Zr (space group P63/mmc), silicon dissolved at low concentration by ML-r2SCAN meta-GGA => heat of solution from its element -1.0 eV
body-centered cubic W, tantalum dissolved at low concentration by ML-r2SCAN meta-GGA => heat of solution from its element -0.5 eV